ML estimates (not first-principles results):

Calculations on substitutional fluorine on the selenium site in InCuSeS (Cc) with ML-r2SCAN with HSE06 band edges (remark: further charges may be stable) yield a transition level ε(+1/0) measured from the VBM of 1.0 eV.
With ML-hybrid DFT (HSE06), we obtain for a missing oxygen atom in VScO$_4$ (I4$_1$/amd) (remark: further charges may be stable) a transition level ε(+1/0) measured from the VBM of 3.7 eV.
Calculations on N on O's site in CsK2La(PO4)2 (P-3m1) with ML-hybrid DFT (HSE06) (remark: further charges may be stable) yield a transition level ε(+1/0) measured from the VBM of 1.2 eV.
With ML-DD-RSH-CAM, we obtain for substitutional bismuth on the germanium site in CdGeN$_2$ (Pna2$_1$) (remark: further charges may be stable) a transition level ε(+1/0) measured from the VBM of 2.3 eV.
Calculations on a zinc-on-silver antisite defect in wurtz-kesterite ZnAg$_2$SiS$_4$ with ML-hybrid DFT (HSE06) (remark: further charges may be stable) yield a transition level ε(+1/0) measured from the VBM of 2.8 eV.
With ML-r2SCAN+rVV10 with HSE06 band edges, we obtain for F on Se's site in Y2MgSe4 (Fd-3m) (remark: further charges may be stable) a transition level ε(+1/0) measured from the VBM of 2.1 eV.
Calculations on interstitial oxygen in CdMgO$_2$ (P$\bar{4}$m2) with ML-r2SCAN+rVV10 with HSE06 band edges (remark: further charges may be stable) yield a transition level ε(+1/0) measured from the VBM of 0.8 eV.
Calculations on hydrogen at an interstitial site in CaGeO$_3$ (Pnma) with ML-hybrid DFT (HSE06) (remark: further charges may be stable) yield a transition level ε(+1/0) measured from the VBM of 3.9 eV.
Calculations on substitutional tin on the sulfur site in Na$_2$S (Fm$\bar{3}$m) with ML-r2SCAN with HSE06 band edges (remark: further charges may be stable) yield a transition level ε(+1/0) measured from the VBM of 1.7 eV.
Calculations on interstitial N in Gd4N2Se3 (C2/c) with ML-r2SCAN+rVV10 with HSE06 band edges (remark: further charges may be stable) yield a transition level ε(+1/0) measured from the VBM of 1.1 eV.
With ML-r2SCAN+rVV10 with HSE06 band edges, we obtain for Al on Zn's site in Rb3Zn3Ga2Ag3Se8 (Cmme) (remark: further charges may be stable) a transition level ε(+1/0) measured from the VBM of 1.7 eV.
With ML-r2SCAN with HSE06 band edges, we obtain for substitutional platinum on the oxygen site in NbLaNaKO$_5$ (P4/nmm) (remark: further charges may be stable) a transition level ε(+1/0) measured from the VBM of 2.5 eV.
With ML-hybrid DFT (HSE06), we obtain for substitutional antimony on the tin site in Sn$_2$InBi$_3$S$_8$ (C2/m) (remark: further charges may be stable) a transition level ε(+1/0) measured from the VBM of 1.0 eV.
With ML-hybrid DFT (HSE06), we obtain for substitutional promethium on the mercury site in CdHg$_2$MgTe$_4$ (I$\bar{4}$2m) (remark: further charges may be stable; 4f levels left out) a transition level ε(+1/0) measured from the VBM of 1.1 eV.
Calculations on a missing arsenic atom in LuInAs$_2$ (I$\bar{4}$2d) with ML-DD-RSH-CAM (remark: further charges may be stable) yield a transition level ε(+1/0) measured from the VBM of 1.0 eV.
With ML-r2SCAN+rVV10 with HSE06 band edges, we obtain for a silicon-on-selenium antisite defect in Ba$_2$SiSe$_4$ (P2$_1$/m) (remark: further charges may be stable) a transition level ε(+1/0) measured from the VBM of 1.2 eV.